# Predictions of a model fitted to DFT for possibly hypothetical materials

compound, theory, remark, Schottky barrier to the conduction band [eV]
Er3Si5 on β-Ga2O3(100), ML-r2SCAN with HSE06 band edges, this method failed a lab check; 4f levels left out, 0.01
vanadium monoboride on zinc oxide (000-1), ML-r2SCAN with HSE06 band edges, this method failed a lab check, -0.14
NbCr2 on aluminum nitride (000-1), ML-r2SCAN with HSE06 band edges, this method failed a lab check, 1.94
Y2Au on germanium (111), ML-r2SCAN with HSE06 band edges, this method failed a lab check, 0.34
divanadium carbide on gallium antimonide (110), ML-r2SCAN with HSE06 band edges, this method failed a lab check, 0.26
YSe on GaAs(001), ML-r2SCAN with HSE06 band edges, this method failed a lab check, 0.72
YCu5 on diamond (001), ML-r2SCAN with HSE06 band edges, this method failed a lab check, 4.31
NbAl3 on AlN(10-10), ML-r2SCAN with HSE06 band edges, this method failed a lab check, 2.50
YCu2 on InAlP2 (001), ML-r2SCAN with HSE06 band edges, this method failed a lab check, 0.78
"titanium carbide on silicon (001), with Te segregation", ML-r2SCAN with HSE06 band edges, this method failed a lab check, 0.22
Nb4N5 on InAlAs2 (001), ML-r2SCAN with HSE06 band edges, this method failed a lab check, 0.69
Zr3Cu4Si2 on AlGaSb2(001), ML-r2SCAN with HSE06 band edges, this method failed a lab check, 0.48
Zr5Si3 on ZnO(10-10), ML-r2SCAN with HSE06 band edges, this method failed a lab check, -0.20
"AuCu3 on Si(110), with segregated In", ML-r2SCAN with HSE06 band edges, this method failed a lab check, 0.62
"PtGa2 on silicon (111), with Ti segregation", ML-r2SCAN with HSE06 band edges, this method failed a lab check, 0.58
La3S4 on β-Ga2O3 (001), ML-r2SCAN with HSE06 band edges, this method failed a lab check, -0.12
Au3Cu on gallium nitride (10-10), ML-r2SCAN with HSE06 band edges, this method failed a lab check, 1.38
Ti3Ir on silicon (001), ML-r2SCAN with HSE06 band edges, this method failed a lab check, 0.30
TaV2 on zinc oxide (000-1), ML-r2SCAN with HSE06 band edges, this method failed a lab check, 0.18
diruthenium phosphide on AlGaSb2 (001), ML-r2SCAN with HSE06 band edges, this method failed a lab check, 0.49
PtSi on 4H-SiC(0001), ML-r2SCAN with HSE06 band edges, this method failed a lab check, 1.83
RhSn2 on β-Ga2O3(-201), ML-r2SCAN with HSE06 band edges, this method failed a lab check, 0.64
GdSi on 6H-SiC(000-1), ML-r2SCAN with HSE06 band edges, this method failed a lab check; 4f levels left out, 2.09
Ni5Ga3 on 6H-SiC (0001), ML-r2SCAN with HSE06 band edges, this method failed a lab check, 1.12
Ta2Ni on Ge(110), ML-r2SCAN with HSE06 band edges, this method failed a lab check, 0.56
Au2Pb on diamond(001), ML-r2SCAN with HSE06 band edges, this method failed a lab check, 4.33
ZrNi on InAlAs2(001), ML-r2SCAN with HSE06 band edges, this method failed a lab check, 0.44
"Y5Ge3 on silicon (001), with O segregation", ML-r2SCAN with HSE06 band edges, this method failed a lab check, 0.13
Pt3In on GaN(0001), ML-r2SCAN with HSE06 band edges, this method failed a lab check, 1.45
Hf5Sn3 on cadmium telluride (001), ML-r2SCAN with HSE06 band edges, this method failed a lab check, 0.32
La3In on aluminum nitride (000-1), ML-r2SCAN with HSE06 band edges, this method failed a lab check, 2.32
Hf3Ge2 on zinc sulfide (001), ML-r2SCAN with HSE06 band edges, this method failed a lab check, 1.03